Crystal  Symmetry  System  Functional  Remark  Result
ZnCo2N2  C2/m  (001) surface  ML-DFT-r2SCAN  -  workfunction 4.24 eV
interface between platinum (001) and rutile-structured germanium dioxide (101)  -  -  ML-r2SCAN+rVV10 with HSE06 band edges  -  n-type SBH 1.10 eV
Fe(110) on HfO2(001) (tetragonal zirconia structure)  -  -  ML-r2SCAN+rVV10  this method failed a lab check  interfacial work of separation 1.79 J m⁻²
β-Ga₁.₅In₀.₅O₃/β-Ga₀.₇₅Al₁.₂₅O₃ heterojunction grown on β-Al₀.₇₅Ga₁.₂₅O₃(2̄01)  -  -  an ML model of a dielectric-dependent hybrid with spin–orbit coupling  this method failed a lab check  barrier height for holes going from β-In₀.₅Ga₁.₅O₃ to β-Al₁.₂₅Ga₀.₇₅O₃ 0.68 eV
LiTmZrSe4  P4122  Zn on Tm's site  ML-r2SCAN with HSE06 band edges  further charges may be stable; 4f levels left out  trap level Et − Ev (0/−) 0.26 eV
Bi₀.₅La₀.₅ScO₃/KSb₀.₅Nb₀.₅O₃ heterojunction grown on KNb₀.₅Sb₀.₅O₃(001)  -  -  an ML model of a dielectric-dependent hybrid with spin–orbit coupling  this method failed a lab check  barrier height for electrons going from La₀.₅Bi₀.₅ScO₃ to KNb₀.₅Sb₀.₅O₃ -0.51 eV
amorphous hafnium silicate with a Tc₃Cu metal gate  -  -  ML-DFT-r2SCAN  a learned potential made the glass; this method failed a lab check  EWF 4.30 eV
lead metastannate/calcium stannate heterojunction grown on CaHfO₃(001)  -  -  an ML model of a dielectric-dependent hybrid with spin–orbit coupling  this method failed a lab check  barrier height for electrons going from PbSnO₃ to CaSnO₃ 0.39 eV
Sc₃Nb₃PdRu  Immm, #71  -  ML-DFT-r2SCAN  -  formation enthalpy -0.32 eV/atom
boron aluminum oxynitride glass (Al/(B+Al) = 0.5, N/(N+O) = 0.38)  -  -  ML-r2SCAN with HSE06's shift  a learned potential made the glass; this method failed a lab check  estimated optical band gap (Tauc) 5.12 eV
interface between Ti₃Cu₄ and 4H-SiC (0001)  -  -  ML-r2SCAN with HSE06 band edges  this method failed a lab check  n-type SBH 1.22 eV
amorphous Si73Zr18Al9 oxide  -  -  ML-r2SCAN+rVV10  a learned potential made the glass  mass density ρm 2.75 g/cm3